Machine-learning estimates, not calculations

TiRe(100) deposited on TaON(111)
functional: estimated r²SCAN+rVV10
remark: this method failed a lab check: work of separation
work of separation: 2.8 J/m²

Ti2O3(0001) deposited on Pd5B2(201)
functional: estimated r²SCAN+rVV10
work of separation: 2.6 J/m²

Be(0001) deposited on Pt(111)
functional: estimated r²SCAN+rVV10
work of separation: 5 J/m²

P63/mmc Zr2InN(0001) on Fm-3m HfN(100)
functional: estimated r²SCAN+rVV10
work of separation: 2.3 J/m²

CoSi(100) deposited on ThP(100)
functional: estimated r²SCAN+rVV10
work of separation: 2.1 J/m²

ZrTe(10-11) deposited on Mo5Si3(100)
functional: estimated r²SCAN+rVV10
work of separation: 3.1 J/m²

Lu(0001) deposited on PtCoO2(01-12)
functional: estimated r²SCAN+rVV10
work of separation: 4.4 J/m²

Ti2GaC(0001) deposited on RbAlF4(100)
functional: estimated r²SCAN+rVV10
remark: this method failed a lab check: work of separation
work of separation: 1 J/m²

I4/mmm Hf3Te2(001) on P-31m SrSb2O6(10-12)
functional: estimated r²SCAN+rVV10
remark: this method failed a lab check: work of separation
work of separation: 0.5 J/m²

Hf2Te(001) deposited on CsS(011)
functional: estimated r²SCAN+rVV10
remark: this method failed a lab check: work of separation
work of separation: 0.4 J/m²

TaMoN(001) deposited on RbCl(100)
functional: estimated r²SCAN+rVV10
remark: this method failed a lab check: work of separation
work of separation: 0.4 J/m²

Ag2F(01-11) deposited on NdCuS2(001)
functional: estimated r²SCAN+rVV10
remark: this method failed a lab check: work of separation
work of separation: 1.3 J/m²

NiAl(110)/Hf-terminated HfB2(0001) stack
functional: estimated r²SCAN+rVV10
remark: this method has passed no lab check, and failed one on pairs that react
work of separation: 4.2 J/m²

I41/amd YSi2(001) on C2/m Ni3Sn4(100)
functional: estimated r²SCAN+rVV10
work of separation: 2.8 J/m²

TaMoN(001) deposited on Ba3In2O6(001)
functional: estimated r²SCAN+rVV10
remark: this method failed a lab check: work of separation
work of separation: 1.6 J/m²

ScB12(100) deposited on NbAu2(10-11)
functional: estimated r²SCAN+rVV10
work of separation: 3 J/m²